Estimates, from a fitted model

ML-estimated bandgap [electronvolts]
K2SiS4 | 3.08
Tb(CuS)3 | 1.64
Ba2Sm2Bi4O11 | 2.60
ZnCl2O6 | 6.94
Ge2Os | 0.38
LiNCl4O12 | 5.14
KSbP1.7Zr0.3S6 | 2.50
BaTa2Ho2O9 | 4.31
NaIn(BrO3)4 | 4.82
Lu0.95Tm0.05Cl3 | 6.52
CaCu2SnS4 | 1.86
Cu1.8Au0.2PbO2 | 1.72
Hf2WO6 | 1.43
RbSm2PtO6 | 2.30
Al0.7Y0.3N | 4.10
K3Ta2GeSe11 | 1.60
Cd0.75Pt0.25I2 | 2.06
Ce0.98Rh0.02V2BiO8 | 1.68
Fe2CuSe3I | 0.64
NaAs | 1.11
Hg3Tb2(SCl4)2 | 3.59
Cs2PdBr4 | 1.95
Mg6Ta3CoN11C2 | 2.18
MnHgGeSe4 | 1.58